compound & space group & theory & formation energy with SOC [eV/atom] \\
\hline
AcScMoO6 & No. 149 & ML-DFT-r2SCAN & -3.1 \\
Sc4VTe2S & No. 10 & ML-r2SCAN+rVV10 & -1.2 \\